Surrogate-model predictions for real and hypothetical materials.

ML-r2SCAN+rVV10 run on interface between In(101) and corundum-structured Ga₂O₃(011̄2) (remark: this method failed a lab check) finished: interfacial cleavage energy = 0.94 J/m^2